Machine-learning estimates for real and hypothetical materials (not first-principles results)

Q: What does ML-r²SCAN with HSE06 band edges give for an YRh/diamond(100) Schottky junction (remark: this method failed a lab check)?
A: The n-type SBH is 4.4 eV.

Task: estimate the ML-r²SCAN with HSE06 band edges result for Hf2Pd on Si(001) (remark: this method failed a lab check).
Answer: n-type SBH 0.3 eV

Q: What does ML-r²SCAN with HSE06 band edges give for Au5Sn on CdTe(001) (remark: this method failed a lab check)?
A: The n-type SBH is 0.4 eV.

Q: What does ML-r²SCAN with HSE06 band edges give for a Nb4N5/diamond(100) Schottky junction (remark: this method failed a lab check)?
A: The n-type SBH is 4.3 eV.

Task: estimate the ML-r²SCAN with HSE06 band edges result for an YRh2/InGaP2(001) Schottky junction (remark: this method failed a lab check).
Answer: n-type SBH 0.6 eV

Q: What does ML-r²SCAN with HSE06 band edges give for a MgB2/c-BN(110) Schottky junction (remark: this method failed a lab check)?
A: The n-type SBH is 2.6 eV.

Q: What does ML-r²SCAN with HSE06 band edges give for a Ni3Sn4/ZnO(000-1) Schottky junction (remark: this method failed a lab check)?
A: The n-type SBH is 0.2 eV.

Q: What does ML-r²SCAN with HSE06 band edges give for an ErGa3/Si(100) Schottky junction, with segregated Sb (remark: this method failed a lab check; 4f levels left out)?
A: The n-type SBH is 0.2 eV.

Q: What does ML-r²SCAN with HSE06 band edges give for a MnCoSi/AlN(0001) Schottky junction (remark: this method failed a lab check)?
A: The n-type SBH is 2.4 eV.

Q: What does ML-r²SCAN with HSE06 band edges give for a Hf5Si3/AlN(10-10) Schottky junction (remark: this method failed a lab check)?
A: The n-type SBH is 2.4 eV.

Task: estimate the ML-r²SCAN with HSE06 band edges result for a ScIn3/H-terminated diamond(100) Schottky junction (remark: this method failed a lab check).
Answer: n-type SBH 4.8 eV

Task: estimate the ML-r²SCAN with HSE06 band edges result for a ScCo2/3C-SiC(100) Schottky junction (remark: this method failed a lab check).
Answer: n-type SBH 0.4 eV

Q: What does ML-r²SCAN with HSE06 band edges give for a RhGa/InAs(100) Schottky junction (remark: this method failed a lab check)?
A: The n-type SBH is -0.3 eV.

Q: What does ML-r²SCAN with HSE06 band edges give for a Mo2B/ZnS(001) Schottky junction (remark: this method failed a lab check)?
A: The n-type SBH is 1.2 eV.

Q: What does ML-r²SCAN with HSE06 band edges give for a Mo3Os/Ge(111) Schottky junction (remark: this method failed a lab check)?
A: The n-type SBH is 0.6 eV.

Task: estimate the ML-r²SCAN with HSE06 band edges result for a CaSi/diamond(111) Schottky junction (remark: this method failed a lab check).
Answer: n-type SBH 3.9 eV

Task: estimate the ML-r²SCAN with HSE06 band edges result for a NiSi2/SiGe(110) Schottky junction (remark: this method failed a lab check).
Answer: n-type SBH 0.7 eV

Task: estimate the ML-r²SCAN with HSE06 band edges result for a CaBi2/GaN(000-1) Schottky junction (remark: this method failed a lab check).
Answer: n-type SBH 0.8 eV

Q: What does ML-r²SCAN with HSE06 band edges give for an InBi/Si(100) Schottky junction (remark: this method failed a lab check)?
A: The n-type SBH is 0.6 eV.

Q: What does ML-r²SCAN with HSE06 band edges give for a Hf2Au/6H-SiC(0001) Schottky junction (remark: this method failed a lab check)?
A: The n-type SBH is 1.0 eV.

Task: estimate the ML-r²SCAN with HSE06 band edges result for a NbAu2/InGaAs2(110) Schottky junction (remark: this method failed a lab check).
Answer: n-type SBH 0.0 eV

Q: What does ML-r²SCAN with HSE06 band edges give for YRh2 on BAs(110) (remark: this method failed a lab check)?
A: The n-type SBH is 1.4 eV.

Q: What does ML-r²SCAN with HSE06 band edges give for a Pt3Si/GaP(100) Schottky junction (remark: this method failed a lab check)?
A: The n-type SBH is 1.3 eV.

Task: estimate the ML-r²SCAN with HSE06 band edges result for a RhO2/6H-SiC(0001) Schottky junction (remark: this method failed a lab check).
Answer: n-type SBH 1.6 eV

Task: estimate the ML-r²SCAN with HSE06 band edges result for a ZrGa2/ZnTe(001) Schottky junction (remark: this method failed a lab check).
Answer: n-type SBH 1.2 eV

Task: estimate the ML-r²SCAN with HSE06 band edges result for a CuSe2/InAs(100) Schottky junction (remark: this method failed a lab check).
Answer: n-type SBH -0.4 eV

Task: estimate the ML-r²SCAN with HSE06 band edges result for Pt3Zn on β-Ga2O3(100) (remark: this method failed a lab check).
Answer: n-type SBH 0.8 eV

Q: What does ML-r²SCAN with HSE06 band edges give for Sr5Si3 on AlGaN2(000-1) (remark: this method failed a lab check)?
A: The n-type SBH is 2.5 eV.

Task: estimate the ML-r²SCAN with HSE06 band edges result for NbB on β-Ga2O3(001) (remark: this method failed a lab check).
Answer: n-type SBH 0.2 eV

Q: What does ML-r²SCAN with HSE06 band edges give for a CaSn3/AlGaAs2(110) Schottky junction (remark: this method failed a lab check)?
A: The n-type SBH is 1.0 eV.

Q: What does ML-r²SCAN with HSE06 band edges give for a TiTe/InGaP2(001) Schottky junction (remark: this method failed a lab check)?
A: The n-type SBH is 0.7 eV.

Task: estimate the ML-r²SCAN with HSE06 band edges result for a Pd2B/4H-SiC(0001) Schottky junction (remark: this method failed a lab check).
Answer: n-type SBH 1.6 eV